Surrogate-model predictions (not calculations):

ML-r²SCAN+rVV10 run on ZnSiSbP (Cc) finished: bulk modulus = 75 GPa
ML-hybrid DFT (HSE06) run on F₄RbTi (P4/nmm) finished: estimated bandgap = 3.53 eV
ML-r²SCAN+rVV10 with HSE06 band edges run on osmium(0001) on a boron oxide (01−11) substrate finished: n-SBH = 3.66 eV
ML-r²SCAN+rVV10 with HSE06 band edges run on monolayer phosphorene on Ir(111) (remark: this method failed a lab check) finished: n-SBH = 0.39 eV
ML-r²SCAN+rVV10 with HSE06 band edges run on 1L-Bi₂Te₃ contacted by palladium(111) (remark: this method failed a lab check) finished: n-SBH = -0.41 eV
ML-r²SCAN+rVV10 with HSE06 band edges run on Ba₂Nb₅O₉(001) [P4/mmm]/zinc selenide (100) [F-43m] interface (remark: this method failed a lab check) finished: n-SBH = 0.21 eV
ML-DFT (r2SCAN) run on Ca₂Lu₈O₁₅W (C2/c) finished: electron effective mass m* = 1.40 m_e
ML-DFT (r2SCAN) run on C₃Mo₂W (P-62m) finished: bare plasma frequency ωpl = 4.03 eV
ML-hybrid DFT (HSE06) run on germanium oxide (GeO₂) (P3₁21), Ga dopant on a Ge site (remark: further charges may be stable) finished: acceptor ionization energy (0/1-) = 1.52 eV
ML-DFT (r2SCAN) run on AgCe₂In₈ (P4/mmm) finished: bare plasma frequency ωpl = 3.63 eV
ML-r²SCAN+rVV10 run on CoCu₂GaSe₂Te₂ (C2) finished: formation energy from the elements = -0.27 eV per atom
an ML model of a learned potential run on amorphous La56Al44 oxide finished: specific mass = 4.97 g cm⁻³
ML-r²SCAN+rVV10 run on 1L-HfSe₂ contacted by tantalum disulfide finished: unrelaxed interfacial cleavage energy = 0.26 J m-2
ML-r²SCAN+rVV10 run on amorphous (ZrO₂)₀.₆₂₂(HfO₂)₀.₃₄₂(Bi₂O₃)₀.₀₃₆ (remark: a learned potential made the glass) finished: gravimetric density = 7.09 g cm⁻³
ML-r²SCAN+rVV10 run on amorphous (HfO₂)₀.₄₈₆(TiO₂)₀.₄₃₂(Lu₂O₃)₀.₀₈₁ (remark: a learned potential made the glass) finished: Young's modulus = 132 GPa
ML-DFT (r2SCAN) run on amorphous SiO2/HfO2 with an oxide layer of 50% Ta and 50% Lu (remark: a learned potential made the glass; this method failed a lab check; the HfO2 is largely crystalline) finished: Vt shift = -0.075 V
ML-HSE06 with spin–orbit coupling run on In0.3125Ga0.6875Sb/In0.125Al0.875As0.1875Sb0.8125 on In0.625Al0.375As(001) (remark: this method failed a lab check) finished: barrier height for holes going from In₀.₃₁₂₅Ga₀.₆₈₇₅Sb to In₀.₁₂₅Al₀.₈₇₅As₀.₁₈₇₅Sb₀.₈₁₂₅ = 0.61 eV
ML-r²SCAN with HSE06 band edges run on Pt7Cu on InAs(001) (remark: this method failed a lab check) finished: n-SBH = -0.30 eV
ML-DFT (r2SCAN) run on CCu₃Mg (Pm-3m), Cu–Mg antisite pair, charge: 0 finished: formation energy of a pair of neighbouring anti-site defects = 1.30 eV
an ML model of the study of adsorption in HSE06 (starting from r²SCAN's structures) run on BaNbSb(111) (F-43m) finished: HSE06 adsorption energy of H = -0.90 eV
ML-r²SCANh run on In₁₈O₃₆UW₂ (R-3) finished: static dielectric constant = 23.5
ML-DFT (PBEsol) run on AlCu₂La(211) (Fm-3m) finished: work function φ = 2.96 eV
ML-r²SCAN with HSE06 band edges run on AgBaFSe (P4/nmm), I dopant on a Se site (remark: further charges may be stable) finished: E(1+/0) - E_VBM = 2.12 eV
ML-DFT (r2SCAN) run on Y3ScCu4 (P4/mmm), Sc and Y on each other's sites, charge: 0 finished: formation energy of a pair of neighbouring anti-site defects = 0.04 eV